Estimates, from a fitted model

Each compound, then its ML-estimated thermal conductivity κ [W m⁻¹ K⁻¹]
KGeP2S6 = 1.4
Pna21 GaO2Rb = 3.9
CaH4O6Se = 1.4
PrSbSe3O4 = 1.6
BeSiAs2 = 63
Pnma Sb2Se1.96S1.04 = 1.0
SrFe4P12 = 9
BeCu2S2 = 2.3
Mn4NbCr3O12 = 3.3
GdPdAs = 2.9
C2/m Sb2PdS6 = 4.5
Al0.84B0.16N = 10
samarium pyrogermanate = 2.6
Er3Cr5O12 = 4.8
Ag3V0.96Sn0.04S4 = 0.76
MnNiBi = 20
scandium pyrogermanate = 7.2
Li2YLuCl8 = 1.2
Cs3Ca4Ga3Ni2F24 = 1.5
Cd0.99Cu0.01S = 11
RbSm(WO4)2 = 2.5
Ca2YbBi2 = 1.6
MnBiOBr2 = 0.8
HgGa2GeS6 = 1.0